Neural-network predictions for real and hypothetical materials (not calculations)

We ran an ML model of a learned potential on non-crystalline Si₀.₆₇Sc₀.₂₄Ta₀.₀₉O₁.₉₂₅ and found that its density is 2.97 g/cm³. We ran an ML model of a learned potential on non-crystalline SiAlYOxNy (Si:Al:Y = 59:29:12, O:N = 79:21) and found that its density is 2.97 g/cm³.